Estimates for ideal, clean interfaces

| crystal | functional | remark | work of separation per unit area [J m⁻²] |
|---|---|---|---|
| film of TaB₂(101̄1) on Ti₅Te₄(110) | ML-r2SCAN+rVV10 | - | 1.16 |
| film of TiN(100) on CaNb₂O₄(100) | ML-r2SCAN+rVV10 | this method failed a lab check: work of separation | 1.42 |
| P-4m2 AlInP2(100) [zincblende (110)] on Fm-3m CaF2(110) | ML-r2SCAN+rVV10 | - | 1.25 |
| film of PdGe(101) on HoHg(111) | ML-r2SCAN+rVV10 | - | 2.69 |
| film of Ni₃B(011) on Mo₂GaC(0001) | ML-r2SCAN+rVV10 | - | 5.1 |
| film of Y₂C(0001) on Bi₂O₂Se(112) | ML-r2SCAN+rVV10 | this method failed a lab check: work of separation | 3.5 |
| Pnnm CrB4(001) on P6/mmm CoSn(20-21) | ML-r2SCAN+rVV10 | - | 3.19 |
| film of Ru₂B₃(101̄0) on CsBr(110) | ML-r2SCAN+rVV10 | this method failed a lab check: work of separation | 0.59 |
| P-3m1 Ta2C(01-11) on I4/mmm TiH2(112) | ML-r2SCAN+rVV10 | - | 3 |
| film of Mo(100) on NbAu₂(112̄0) | ML-r2SCAN+rVV10 | - | 4.19 |
| film of hexagonal Co(101̄1) on Cu₃NbSe₄(110) | ML-r2SCAN+rVV10 | this method failed a lab check: work of separation | 1.65 |
| film of AgBr(100) on BiOCl(001) | ML-r2SCAN+rVV10 | - | 0.44 |